Surrogate-model predictions for materials that may not exist (not calculations):

Dy₃TmGa₄Si₄ (space group P6̄m2, #187) by ML-DFT-r2SCAN -> bulk modulus 89 GPa
Mn2K3Si6 (space group C2/m) by ML-DFT-r2SCAN -> bulk modulus 37 GPa
ZnSe2S7 (space group P-1) by ML-DFT-r2SCAN -> bulk modulus 11 GPa
Zr<sub>16</sub>Ti<sub>4</sub>NiIr (space group Fm-3m) by ML-DFT-r2SCAN -> bulk modulus 101 GPa
Ni4Hf3As (space group Pmm2) by ML-r²SCAN+rVV10 -> bulk modulus 175 GPa
Mn3V3As2N2 (space group P4/mmm) by ML-DFT-PBEsol -> bulk modulus 214 GPa
Ho<sub>2</sub>Pb<sub>2</sub>O<sub>7</sub> (space group R3c) by ML-DFT-r2SCAN -> bulk modulus 148 GPa
La<sub>2</sub>AlInCo<sub>3</sub>Sn<sub>4</sub> (space group P1) by ML-DFT-r2SCAN -> bulk modulus 81 GPa
Rb<sub>2</sub>Nd<sub>2</sub>GeBr<sub>10</sub> (space group P2/c) by ML-r²SCAN+rVV10 -> bulk modulus 18 GPa
Hf<sub>3</sub>Zr<sub>2</sub>V<sub>28</sub>Pd<sub>7</sub>Ru<sub>35</sub> (space group P-62m) by ML-DFT-r2SCAN -> bulk modulus 244 GPa
ordered GaSe<sub>0.5</sub>S<sub>0.5</sub> (space group R3m) by ML-DFT-r2SCAN -> bulk modulus 24 GPa
Mg<sub>4</sub>In<sub>5</sub>Bi (space group Pmmm) by ML-DFT-r2SCAN -> bulk modulus 44 GPa